Q: What does ML-r²SCAN give for the (01-12) surface of ZnTiO3 (R-3) (from the bulk band edges)?
A: The electron affinity is 3.48 eV.

Task: estimate the ML-r²SCAN result for the (0 1 0) surface of AgYMo2O8 (P2/c) (from the bulk band edges).
Answer: electron affinity 4.63 eV

Q: What does ML-HSE06 give for the (11-20) surface of K2LiBiF6 (R-3m) (from the bulk band edges)?
A: The electron affinity is 1.28 eV.

Q: What does ML-HSE06 give for the (001) surface of Ba2Ga2Se5 (C2/c) (from the bulk band edges)?
A: The electron affinity is 2.80 eV.

Task: estimate the ML-r²SCAN result for the (1 0 0) surface of Y2B8O15 (P-1) (from the bulk band edges).
Answer: electron affinity 1.21 eV

Task: estimate the ML-HSE06 result for the (0 1 0) surface of La6CrPt2Se14 (P1) (from the bulk band edges).
Answer: electron affinity 4.17 eV

Q: What does ML-HSE06 give for the (1 0 0) surface of NaTlSiSe4 (I-4) (from the bulk band edges)?
A: The electron affinity is 4.51 eV.

Task: estimate the ML-r2SCAN+U result for the (1 1 0) surface of K3CrH7 (P4/mbm) (from the bulk band edges).
Answer: electron affinity 0.77 eV

Q: What does ML-r²SCAN give for the (1 1 0) surface of NaBa4Be2Zr2B6O18Cl3 (P42nm) (from the bulk band edges)?
A: The electron affinity is 1.46 eV.

Task: estimate the ML-HSE06 result for the (0 1 1) surface of Sb6RuI10 (P-1) (from the bulk band edges).
Answer: electron affinity 4.16 eV

Task: estimate the ML-HSE06 result for the (1 1 0) surface of Er3Au3Sb4 (I-43d) (from the bulk band edges) (remark: 4f levels left out).
Answer: electron affinity 4.05 eV

Q: What does ML-r²SCAN give for the (1 1 0) surface of TlCs2PdF5 (P-4) (from the bulk band edges)?
A: The electron affinity is 2.68 eV.

Q: What does ML-HSE06 give for the (1 0 0) surface of HgBi2 (I4122) (from the bulk band edges)?
A: The electron affinity is 4.32 eV.

Q: What does ML-HSE06 give for the (1 1 -1) surface of LaGa2As3 (Cc) (from the bulk band edges)?
A: The electron affinity is 3.63 eV.

Q: What does ML-HSE06 give for the (1 3 0) surface of BaLiAuSe3 (Cmcm) (from the bulk band edges)?
A: The electron affinity is 3.92 eV.

Task: estimate the ML-HSE06 result for the (0 0 1) surface of BeHgSn2P4 (I-4) (from the bulk band edges).
Answer: electron affinity 4.10 eV

Q: What does ML-HSE06 give for the (10-10) surface of copper selenocyanate (P63mc) (from the bulk band edges)?
A: The electron affinity is 2.65 eV.

Q: What does ML-HSE06 give for the (10-11) surface of SbI3 (R-3) (from the bulk band edges)?
A: The electron affinity is 3.83 eV.

Q: What does ML-r2SCAN+rVV10 give for the (0 0 1) surface of C6H16Cd2Cl4N2 (P21/c) (from the bulk band edges)?
A: The electron affinity is 2.74 eV.

Task: estimate the ML-r²SCAN result for the (10-11) surface of ordered K0.5Na0.5ErSe2 (R-3m) (from the bulk band edges) (remark: 4f levels left out).
Answer: electron affinity 2.61 eV

Q: What does ML-r2SCAN+rVV10 give for the (0001) surface of GeAs4Te7 (P-3m1) (from the bulk band edges)?
A: The electron affinity is 4.30 eV.

Q: What does ML-HSE06 give for the (1 0 -1) surface of CuCd2GaS4 (P2) (from the bulk band edges)?
A: The electron affinity is 4.22 eV.

Task: estimate the ML-HSE06 result for the (11-23) surface of Al6(BO3)5Br3 (P63/m) (from the bulk band edges).
Answer: electron affinity 1.93 eV

Task: estimate the ML-r²SCAN result for the (0001) surface of Rb6Pb6Ti4Si2O21 (P-31m) (from the bulk band edges).
Answer: electron affinity 1.14 eV